| Formula | Space group | Case | Method | Remark | Result |
|---|---|---|---|---|---|
| ScMg | Cmcm | V_Mg migration, path: the easiest | ML-r²SCAN on a learned potential's paths | - | migration barrier 0.40 eV |
| ZrNb6 | R-3 | - | ML-r²SCAN | - | Drude plasma frequency 6.20 eV |
| YbAl2Zr2Te8 | P-3c1 | - | ML-HSE | - | predicted band-gap energy 0.66 eV |
| GdScS2I2 | Pmm2 | - | ML-r²SCAN and r²SCAN+rVV10 | - | εs 11.0 |
| Cs3Na2AuAsP17 | P1 | temperature: 300 | ML-r²SCAN | - | lattice contribution to the thermal conductivity at 300 K (directional average, single isotope per element, r2SCAN + BTE) 0.262 W/mK |
| NaTaO3/CaSnO3 heterojunction, pseudomorphic on SrTiO3(001) | - | - | an ML model of a dielectric-dependent hybrid with spin–orbit coupling | this method failed a lab check | VBO (NaTaO3 relative to CaSnO3) 0.42 eV |
| Cu2CdGeTe2S2 | C2 | (20-1) surface, from the bulk band edges | ML-r²SCAN | - | IP 5.12 eV |
| Mg3PtSi4P8 | P1 | (10-1) slab | ML-r²SCAN | - | E_surf 0.89 J m⁻² |
| Zr2FeCu2 | Immm | - | ML-r²SCAN | - | ΔHf -0.06 eV per atom |
| Mn2Ge13C11N4 | Cmc21 | - | ML-r²SCAN | - | ΔHf 0.08 eV per atom |
| Fr2NaEuBr6 | Fm-3m | - | ML-HSE | - | predicted band-gap energy 1.53 eV |
| amorphous Zn77Cu12Ga11 oxide | - | - | ML-r²SCAN | a learned potential made the glass | zero-frequency dielectric constant 12.4 |